Compound; Space group; Case; Theory; Defect formation energy [eV]
MgSrCO4; Pnma; neutral oxygen vacancy defect, O-rich; ML-r2SCAN meta-GGA; 5.0